Output of a DFT surrogate for known or invented materials

* Cu3FeSc4 in P4/mmm: ML-r2SCAN ħω_p 4.58 eV
* BeB12N2 in R-3m: ML-r2SCAN (remark: without LO-TO splitting) highest Γ-point phonon frequency 1247 cm-1
* LaYO2(CN2) in P3m1: ML-r2SCANh electronic contribution to the dielectric constant 3.71
* CdS(100) (F-43m) covered by KNbO3(100) (Amm2): ML-r2SCAN+rVV10 with HSE06 band edges ΔEv (KNbO3 relative to CdS) -1.38 eV
* NaF(100) (Fm-3m) with a NiSb(0001) (P6_3/mmc) overlayer: ML-r2SCAN+rVV10 with HSE06 band edges (remark: this method failed a lab check) Ec − EF at the interface 2.91 eV
* Be5Te4S in I-4m2: ML-HSE06 predicted band gap Eg 2.53 eV
* SrTi4PaN3 in Cmcm, (010) surface: ML-r2SCAN r²SCAN adsorption energy of S -2.95 eV
* amorphous Si61S39: ML-r2SCAN+D3 (remark: a learned potential made the glass) per-atom formation energy -0.36 eV atom⁻¹
* Ga2AsP(001) (P-4m2) [zincblende (100)] covered by CaBr2(100) (Pnnm), lattice match 2: ML-r2SCAN+rVV10 with HSE06 band edges ΔEv (CaBr2 relative to Ga2AsP) -2.63 eV
* GaSm4GeC2 in P-6m2, pair of Ga_Ge and Ge_Ga antisite defects, charge: 0: ML-r2SCAN formation energy of a pair of neighbouring anti-site defects 0.15 eV
* PdGe3 in Cmcm: ML-r2SCAN, quasi-harmonic to first order average linear CTE at 300 K (r2SCAN) 13.7 ppm/K
* TaFeAcSrO6 in P-1: ML-r2SCAN+U me* 2.8 mₑ
* Co2B(211) (I4/mcm)/La(0001) (P6_3/mmc) stack: ML-r2SCAN+rVV10 (remark: this method failed a lab check) interface separation energy 3.48 J m⁻²
* Al2YSr in Pmc2_1: ML-r2SCAN E_form -0.32 eV atom⁻¹
* Pm-3m MgPd(110) on P42/mnm SnO2(110): ML-r2SCAN+rVV10 with HSE06 band edges (remark: this method failed a lab check) Ec − EF at the interface -0.34 eV
* Ga2Nb2Sr5O13 in Pm, temperature: 300 K: ML-r2SCAN lattice thermal conductivity κ_pure of isotopically pure material 2.35 W/(m K)
* In0.5Ga0.5As/In0.4375Ga0.5625As0.75Sb0.25 on InP(001): ML-HSE06 + SOC (remark: this method failed a lab check) ΔEc (In0.4375Ga0.5625As0.75Sb0.25 relative to In0.5Ga0.5As) 0.09 eV
* WNbO4 in P21/c, W and Nb on each other's sites, charge: 0: ML-r2SCAN formation energy of a pair of neighbouring anti-site defects -0.19 eV
* Pb2FeSb (100) surface in P2_1/m: ML-r2SCAN+rVV10 work function Φ 3.96 eV
* Pb2CdRuO6 in C2/m: ML-r2SCAN predicted band gap Eg 0.06 eV
* amorphous (ZnO)0.521(In2O3)0.212(SnO2)0.267: ML-r2SCAN (remark: a learned potential made the glass) low-frequency dielectric constant 15.1
* Nd3BiLi4S8 in P1: ML-r2SCAN mh* 0.93 mₑ
* Ca5Au2/AlN(10-10): ML-r2SCAN specific interface energy γi 1.34 J m⁻²
* LuSe2I2 in P-1: ML-HSE06 predicted band gap Eg 1.88 eV
* Sn3In4O12 in P1, H_i defect: ML-HSE06 (remark: further charges may be stable) donor level (+/0) above Ev 2.75 eV
* β-Al0.5In0.25Ga1.25O3/β-Al0.75Ga1.25O3 on β-Al1.25In0.25Ga0.5O3(001): an ML model of a dielectric-dependent hybrid + SOC (remark: this method failed a lab check) ΔEc (β-Al0.75Ga1.25O3 relative to β-Al0.5In0.25Ga1.25O3) 0.49 eV
* amorphous SiO2/HfO2 with an oxide layer of 75% Na and 25% P: ML-r2SCAN (remark: a learned potential made the glass; this method failed a lab check; the HfO2 is largely crystalline) ΔVt -1.279 V
* monolayer WSSe (Se side down) on Mo(110): ML-r2SCAN+rVV10 with HSE06 band edges (remark: this method failed a lab check) Ec − EF at the interface 0.89 eV
* La2Li3Ba3Cl15 (111) surface in Pm-3m: ML-r2SCAN surface energy per unit area 0.27 J m⁻²
* Hf2In3GeAu18 in Pc: ML-PBEsol E_form -0.23 eV atom⁻¹
* Y2O2Se in P-3m1, As_Se defect: an ML model of the study of a defect (r2SCAN, against HSE06's band edges, with one trapped carrier's self-interaction removed) (remark: further charges may be stable) defect formation enthalpy at mid-gap EF under the growth conditions most favourable to the defect 0.43 eV
* amorphous SiO2/HfO2 with an oxide layer of 75% Ti and 25% Ra: ML-r2SCAN (remark: a learned potential made the glass; this method failed a lab check; the HfO2 is largely crystalline) ΔVt -0.479 V